Si4H4IN2NaO3 [C2/c] / ML-r2SCAN+rVV10 (remark: without LO-TO splitting) / highest Γ-point phonon frequency: 3022 cm⁻¹
Y8Ga [P-62m] / ML-r2SCAN meta-GGA / K0: 44 GPa
stack with a mixed oxide of aluminum (50%) and sodium (50%) between amorphous SiO2 and amorphous HfO2 / ML-r2SCAN meta-GGA (remark: a learned potential made the glass; this method failed a lab check; the HfO2 is largely crystalline) / change in threshold voltage: -0.85 V
GaHfSnO6 [P4_2nm] / ML-r2SCAN meta-GGA / estimated band-gap energy: 0.0 eV